# Output of a DFT surrogate for materials that may not exist

Calculations on Al3Sc(111) on CaWO4(112) (scheelite structure) with ML-r²SCAN+rVV10 (remark: this method failed a lab check) yield an ideal work of separation (W_sep) of 0.80 J m-2.

With ML-r²SCAN+rVV10, we obtain for TiAl(101) on VB(101) (CrB structure) (remark: this method failed a lab check) an ideal work of separation (W_sep) of 4.20 J m-2.

With ML-r²SCAN+rVV10, we obtain for Ce(111) bonded to TaN-terminated Ta2N(−12−11) (remark: this method failed a lab check) an ideal work of separation (W_sep) of 3.27 J m-2.

Calculations on Al3Sc(111) on SiO2(100) (rutile structure) with ML-r²SCAN+rVV10 (remark: this method failed a lab check) yield an ideal work of separation (W_sep) of 0.32 J m-2.

With ML-r²SCAN+rVV10, we obtain for La(111) on TaN(10−10) (tungsten carbide structure) (remark: this method failed a lab check) an ideal work of separation (W_sep) of 2.69 J m-2.

With ML-r²SCAN+rVV10, we obtain for Sb(0001) bonded to Al-terminated Ti2AlN(0001) (remark: this method failed a lab check) an ideal work of separation (W_sep) of 0.83 J m-2.

Calculations on CuAu(101) on RuB2(110) (ruthenium diboride structure) with ML-r²SCAN+rVV10 (remark: this method failed a lab check) yield an ideal work of separation (W_sep) of 2.91 J m-2.

With ML-r²SCAN+rVV10, we obtain for CuZn(110) bonded to SrO-terminated SrTiO3(001) (remark: this method failed a lab check) an ideal work of separation (W_sep) of 0.81 J m-2.

Calculations on Os(0001) on LaAlO3(10−10) (rhombohedral perovskite structure) with ML-r²SCAN+rVV10 (remark: this method failed a lab check) yield an ideal work of separation (W_sep) of 1.12 J m-2.

With ML-r²SCAN+rVV10, we obtain for Ta(110) bonded to MoC(10−11) (remark: this method failed a lab check) an ideal work of separation (W_sep) of 4.72 J m-2.

With ML-r²SCAN+rVV10, we obtain for Cu(111) on LaInO3(100) (orthorhombic perovskite structure) (remark: this method failed a lab check) an ideal work of separation (W_sep) of 1.37 J m-2.

With ML-r²SCAN+rVV10, we obtain for Sb(0001) bonded to C-terminated MoC(0001) (remark: this method failed a lab check) an ideal work of separation (W_sep) of 1.80 J m-2.

Calculations on Pb(001) on Li2SiO3(100) (lithium metasilicate structure) with ML-r²SCAN+rVV10 (remark: this method failed a lab check) yield an ideal work of separation (W_sep) of 0.27 J m-2.

Calculations on Ru(0001) on BeAl2O4(101) (olivine structure) with ML-r²SCAN+rVV10 (remark: this method failed a lab check) yield an ideal work of separation (W_sep) of 1.50 J m-2.

Calculations on Ni(001) bonded to ZrO2-terminated BaZrO3(001) with ML-r²SCAN+rVV10 (remark: this method failed a lab check) yield an ideal work of separation (W_sep) of 1.65 J m-2.

Calculations on Tl(0001) on NaTaO3(001) (orthorhombic perovskite structure) with ML-r²SCAN+rVV10 (remark: this method failed a lab check) yield an ideal work of separation (W_sep) of 0.42 J m-2.

Calculations on Ir(001) bonded to Si-terminated Ti3SiC2(0001) with ML-r²SCAN+rVV10 (remark: this method failed a lab check) yield an ideal work of separation (W_sep) of 5.44 J m-2.

Calculations on Os(0001) bonded to TiB(210) with ML-r²SCAN+rVV10 (remark: this method failed a lab check) yield an ideal work of separation (W_sep) of 5.15 J m-2.

With ML-r²SCAN+rVV10, we obtain for Pb(111) bonded to SrF2(110) (remark: this method failed a lab check) an ideal work of separation (W_sep) of 0.31 J m-2.

With ML-r²SCAN+rVV10, we obtain for Al(001) bonded to W-terminated WC(0001) (remark: this method failed a lab check) an ideal work of separation (W_sep) of 4.13 J m-2.

Calculations on Bi(0001) bonded to Ti-terminated Ti3AlC2(0001) with ML-r²SCAN+rVV10 (remark: this method failed a lab check) yield an ideal work of separation (W_sep) of 1.89 J m-2.

Calculations on Zn(0001) bonded to NaF(110) with ML-r²SCAN+rVV10 (remark: this method failed a lab check) yield an ideal work of separation (W_sep) of 0.48 J m-2.

With ML-r²SCAN+rVV10, we obtain for Zr(0001) bonded to Ta2O5(111) (remark: this method failed a lab check) an ideal work of separation (W_sep) of 2.79 J m-2.

With ML-r²SCAN+rVV10, we obtain for Ir(001) bonded to MoSi2(001) (remark: this method failed a lab check) an ideal work of separation (W_sep) of 5.54 J m-2.

With ML-r²SCAN+rVV10, we obtain for Be(0001) bonded to MoN(10−10) (remark: this method failed a lab check) an ideal work of separation (W_sep) of 2.56 J m-2.

With ML-r²SCAN+rVV10, we obtain for Re(0001) bonded to La2SiO5(−101) (remark: this method failed a lab check) an ideal work of separation (W_sep) of 1.26 J m-2.

Calculations on Ca(111) bonded to Ta-terminated Ta2AlC(0001) with ML-r²SCAN+rVV10 (remark: this method failed a lab check) yield an ideal work of separation (W_sep) of 2.36 J m-2.

With ML-r²SCAN+rVV10, we obtain for Pb(111) bonded to Li-terminated LiAlO2(101) (remark: this method failed a lab check) an ideal work of separation (W_sep) of 0.38 J m-2.

With ML-r²SCAN+rVV10, we obtain for Sb(0001) bonded to BiOCl(001) (remark: this method failed a lab check) an ideal work of separation (W_sep) of 0.26 J m-2.

With ML-r²SCAN+rVV10, we obtain for TiN(001) bonded to LiCl(110) (remark: this method failed a lab check) an ideal work of separation (W_sep) of 0.47 J m-2.

With ML-r²SCAN+rVV10, we obtain for NiAl(110) bonded to corundum-structured In2O3(0001) (remark: this method failed a lab check) an ideal work of separation (W_sep) of 1.55 J m-2.

With ML-r²SCAN+rVV10, we obtain for W(110) on LiGaO2(010) (β-NaFeO2 structure) (remark: this method failed a lab check) an ideal work of separation (W_sep) of 2.16 J m-2.